Neural-network predictions for known or invented materials (not first-principles results):

BaAl4O7 in Pnma, no. 62, carbon dopant on an oxygen site (C_{O}) by ML-HSE06 hybrid DFT (remark: further charges may be stable) → E(1-/0) - E_VBM 3.3 eV